Estimates for ideal, clean interfaces

P4/mbm Hf3Ge2(100) on P63/mmc Ti(0001) by ML-estimated r2SCAN+rVV10 → interfacial work of separation 3.94 J/m2
Pt3Sn (111) coating on LiYF4 (101) (scheelite structure) by ML-estimated r2SCAN+rVV10 (remark: this method failed a lab check: a work of adhesion's change between two substrates) → interfacial work of separation 0.47 J/m2
I4/mmm In(110) on P-4m2 CdZnTe2(100) [zincblende (110)] by ML-estimated r2SCAN+rVV10 (remark: this method failed a lab check: work of separation) → interfacial work of separation 0.47 J/m2
cubic Ca (100) on an orthorhombic BiInO3 (100) substrate by ML-estimated r2SCAN+rVV10 (remark: this method failed a lab check: work of separation) → interfacial work of separation 2.48 J/m2
cubic CoSi2 (110) on a monoclinic Lu2WO6 (001) substrate by ML-estimated r2SCAN+rVV10 (remark: this method failed a lab check: work of separation) → interfacial work of separation 1.59 J/m2
Cmcm ZrSi(001) on Pm-3m ScAl3(111) by ML-estimated r2SCAN+rVV10 → interfacial work of separation 2.55 J/m2
Ce (111) coating on V2C (110) (ζ-Fe2N structure) by ML-estimated r2SCAN+rVV10 (remark: this method has passed no lab check, and failed one on pairs that react) → interfacial work of separation 3.31 J/m2
cubic Pd (111) on a rhombohedral As (0001) substrate by ML-estimated r2SCAN+rVV10 → interfacial work of separation 2.13 J/m2
CuZn (110) coating on RuO2 (100) (rutile structure) by ML-estimated r2SCAN+rVV10 (remark: this method has passed no lab check, and failed one on pairs that react) → interfacial work of separation 1.93 J/m2
hexagonal Ti5Si3 (10-10) on a cubic Nb3Au (110) substrate by ML-estimated r2SCAN+rVV10 → interfacial work of separation 4.77 J/m2
cubic Ni (111) on a cubic SrF2 (111) substrate by ML-estimated r2SCAN+rVV10 (remark: this method failed a lab check: work of separation) → interfacial work of separation 0.6 J/m2
rhombohedral RbLuSe2 (10-11) on a rhombohedral RbLaS2 (10-11) substrate by ML-estimated r2SCAN+rVV10 → interfacial work of separation 0.52 J/m2
rhombohedral NaInS2 (10-14) on a tetragonal CaGeN2 (001) substrate by ML-estimated r2SCAN+rVV10 → interfacial work of separation 1.13 J/m2
hexagonal ZnO (10-10) on an orthorhombic AlInN2 (110) [wurtzite (10-10)] substrate by ML-estimated r2SCAN+rVV10 → interfacial work of separation 3.15 J/m2
P-3m1 TiSe2(0001) on Pm-3n Mo3Si(111) by ML-estimated r2SCAN+rVV10 → interfacial work of separation 2.09 J/m2
orthorhombic CuTe (001) on an orthorhombic YSi (010) substrate by ML-estimated r2SCAN+rVV10 → interfacial work of separation 1.3 J/m2
cubic Al (110) on a cubic AuZn (111) substrate by ML-estimated r2SCAN+rVV10 → interfacial work of separation 2.43 J/m2
orthorhombic Pd3Te2 (010) on a cubic MgO (100) substrate by ML-estimated r2SCAN+rVV10 (remark: this method failed a lab check: work of separation) → interfacial work of separation 0.67 J/m2
orthorhombic Ga (111) on a cubic ErMg (110) substrate by ML-estimated r2SCAN+rVV10 → interfacial work of separation 2.43 J/m2
P63/mmc BN(0001) on P4/nmm BaHfN2(001) by ML-estimated r2SCAN+rVV10 → interfacial work of separation 0.47 J/m2
P21/c As2Se3(010) on R-3m RbLuS2(10-14) by ML-estimated r2SCAN+rVV10 → interfacial work of separation 0.36 J/m2
orthorhombic ScGe2 (021) on a cubic Ca (110) substrate by ML-estimated r2SCAN+rVV10 → interfacial work of separation 2.12 J/m2
hexagonal NbB2 (11-20) on a cubic SrO (100) substrate by ML-estimated r2SCAN+rVV10 (remark: this method failed a lab check: work of separation) → interfacial work of separation 1.18 J/m2
cubic Pt (111) on a tetragonal ZnSnAs2 (110) substrate by ML-estimated r2SCAN+rVV10 (remark: this method failed a lab check: work of separation) → interfacial work of separation 2.41 J/m2
Cmc21 Sr2Nb2O7(010) on P31c Si3N4(10-10) by ML-estimated r2SCAN+rVV10 → interfacial work of separation 2.09 J/m2
W(110) on Ti-ended Ti5Si3(10−11) (Mn5Si3 structure) by ML-estimated r2SCAN+rVV10 (remark: this method has passed no lab check, and failed one on pairs that react) → interfacial work of separation 4.18 J/m2
cubic RuAl (110) on a cubic Mg2GeO4 (110) substrate by ML-estimated r2SCAN+rVV10 (remark: this method failed a lab check: work of separation) → interfacial work of separation 1.85 J/m2
orthorhombic PtSi (101) on a tetragonal CdAs2 (100) substrate by ML-estimated r2SCAN+rVV10 (remark: this method failed a lab check: work of separation) → interfacial work of separation 1.52 J/m2
Pnma MoGe2(001) on Fm-3m BaF2(110) by ML-estimated r2SCAN+rVV10 (remark: this method failed a lab check: work of separation) → interfacial work of separation 0.68 J/m2
cubic YMg (100) on a cubic DyH2 (111) substrate by ML-estimated r2SCAN+rVV10 → interfacial work of separation 1.49 J/m2
hexagonal Pt2B (0001) on a cubic Cs (110) substrate by ML-estimated r2SCAN+rVV10 → interfacial work of separation 1.44 J/m2
hexagonal MoSe2 (0001) on an orthorhombic OsSb2 (110) substrate by ML-estimated r2SCAN+rVV10 → interfacial work of separation 0.33 J/m2